Estimates for ideal, clean interfaces

Formula; Functional; Remark; Result
P213 PtAl(110) on P4/mmm SrNb4O6(001); ML-estimated r2SCAN+rVV10; -; ideal work of separation (W_sep) 2.06 J m⁻²
Pm-3m ScPt(111) on P-3m1 PtSe2(0001); ML-estimated r2SCAN+rVV10; -; ideal work of separation (W_sep) 1.68 J m⁻²
hexagonal MgB2(10-10) deposited on tetragonal KAlF4(102); ML-estimated r2SCAN+rVV10; this method failed a lab check: work of separation; ideal work of separation (W_sep) 0.61 J m⁻²
Pm-3m TbHg(100) on I4/m Hf5Te4(100); ML-estimated r2SCAN+rVV10; -; ideal work of separation (W_sep) 1.7 J m⁻²
Fm-3m Al(110) on P63/mmc Pt2Si3(0001); ML-estimated r2SCAN+rVV10; -; ideal work of separation (W_sep) 2.64 J m⁻²
Cu(001) deposited on thortveitite-structured Y2Si2O7(110); ML-estimated r2SCAN+rVV10; this method failed a lab check: a work of adhesion's change between two substrates; separation work 1.03 J m⁻²
orthorhombic CaSO4(100) deposited on tetragonal ZnF2(100); ML-estimated r2SCAN+rVV10; -; ideal work of separation (W_sep) 0.54 J m⁻²
tetragonal TaP(101) deposited on rhombohedral LiPb(10-11); ML-estimated r2SCAN+rVV10; -; ideal work of separation (W_sep) 1.86 J m⁻²
face-centered cubic Au(100) deposited on CsCl-type VTc(111); ML-estimated r2SCAN+rVV10; -; ideal work of separation (W_sep) 3.54 J m⁻²
hexagonal TiSe(10-10) deposited on cubic LuRh2(110); ML-estimated r2SCAN+rVV10; -; ideal work of separation (W_sep) 2.6 J m⁻²
Cu(001) deposited on MgB-terminated aluminium diboride-structured MgB2(10−14); ML-estimated r2SCAN+rVV10; this method has passed no lab check, and failed one on pairs that react; separation work 2.78 J m⁻²
rhombohedral Sb(01-15) deposited on hexagonal Hf(10-10); ML-estimated r2SCAN+rVV10; -; ideal work of separation (W_sep) 2.48 J m⁻²
Pm-3m TiIr3(100) on Fm-3m SnF3(100); ML-estimated r2SCAN+rVV10; this method failed a lab check: work of separation; ideal work of separation (W_sep) 1.59 J m⁻²
hcp Er(0001) deposited on tetragonal V8N(100); ML-estimated r2SCAN+rVV10; -; ideal work of separation (W_sep) 3.73 J m⁻²
F-43m CdTe(111)B on R-3m Bi2Te3(0001); ML-estimated r2SCAN+rVV10; -; ideal work of separation (W_sep) 0.34 J m⁻²
tetragonal Ta5Si3(110) deposited on tetragonal VNi3(101); ML-estimated r2SCAN+rVV10; -; ideal work of separation (W_sep) 5.33 J m⁻²
monoclinic HfO2(10-1) deposited on trigonal SrZn2As2(10-11); ML-estimated r2SCAN+rVV10; -; ideal work of separation (W_sep) 0.99 J m⁻²
trigonal Ge2As2Te5(0001) deposited on cubic PbTe(111); ML-estimated r2SCAN+rVV10; -; ideal work of separation (W_sep) 0.25 J m⁻²
γ-Ca2GeO4(010) deposited on tetragonal SrTiN2(001); ML-estimated r2SCAN+rVV10; -; ideal work of separation (W_sep) 0.99 J m⁻²
t-ZrO2(001) deposited on tetragonal MgSiAs2(001); ML-estimated r2SCAN+rVV10; -; ideal work of separation (W_sep) 1.23 J m⁻²
tetragonal CuAl2(110) deposited on cubic RuAl(111); ML-estimated r2SCAN+rVV10; -; ideal work of separation (W_sep) 5.13 J m⁻²
cubic Ta3Al2C(100) deposited on orthorhombic FeAl6(111); ML-estimated r2SCAN+rVV10; -; ideal work of separation (W_sep) 3.5 J m⁻²
Ti(0001) deposited on matlockite-structured LaOBr(001); ML-estimated r2SCAN+rVV10; this method failed a lab check: a work of adhesion's change between two substrates; separation work 0.76 J m⁻²
fcc Cu(111) deposited on D03 LaMg3(100); ML-estimated r2SCAN+rVV10; -; ideal work of separation (W_sep) 2.27 J m⁻²
Fm-3m ThP(100) on Cmc21 Sr2Nb2O7(010); ML-estimated r2SCAN+rVV10; this method failed a lab check: work of separation; ideal work of separation (W_sep) 1.17 J m⁻²
CrSi2-type NbGe2(10-10) deposited on monoclinic LuTaO4(010); ML-estimated r2SCAN+rVV10; this method failed a lab check: work of separation; ideal work of separation (W_sep) 1.06 J m⁻²
polar orthorhombic ZrO2(100) deposited on cubic PbSe(110); ML-estimated r2SCAN+rVV10; -; ideal work of separation (W_sep) 0.55 J m⁻²
monoclinic MgWO4(110) deposited on half-Heusler LiAlSi(110); ML-estimated r2SCAN+rVV10; -; ideal work of separation (W_sep) 0.84 J m⁻²
tetragonal Hf3Si2(100) deposited on cubic C(110); ML-estimated r2SCAN+rVV10; this method failed a lab check: work of separation; ideal work of separation (W_sep) 4.57 J m⁻²
tetragonal TaRu(101) deposited on C49 ZrSi2(001); ML-estimated r2SCAN+rVV10; -; ideal work of separation (W_sep) 3.99 J m⁻²
hexagonal TaSi2(0001) deposited on cubic CuI(111)B; ML-estimated r2SCAN+rVV10; this method failed a lab check: work of separation; ideal work of separation (W_sep) 1.42 J m⁻²
P63/mmc AuSn(10-10) on P42/mnm MnO2(100); ML-estimated r2SCAN+rVV10; this method failed a lab check: work of separation; ideal work of separation (W_sep) 1.2 J m⁻²